Machine-learning estimates for known or invented materials (not calculations):

bilayer PdSe3 by ML-r2SCAN+rVV10 (remark: this method failed a lab check) => W_sep 0.43 J m-2